According to ML-r2SCAN+rVV10, the Ti₂N(110)–Al(001) interface (remark: this method failed a lab check) has an interface separation energy of 3.04 J/m2.